Approximate values from a learned model for real and hypothetical materials (not first-principles results).

BaFe2GeSe6 (P4/ncc), neutral Se vacancy, Se-rich / ML-r2SCAN+rVV10 / defect formation energy: 1.59 eV
Ca3N (P63/mcm), neutral N vacancy, N-rich / ML-r2SCAN+rVV10 / defect formation energy: 3.11 eV
monoclinic Cu2ZnSnTe2Se2 (C2), neutral Te monovacancy, Te-rich growth conditions / ML-r2SCAN+rVV10 / defect formation energy: 1.71 eV
Ta3Co4B7 (Cmcm), neutral B vacancy, B-rich / ML-r2SCAN / defect formation energy: 1.02 eV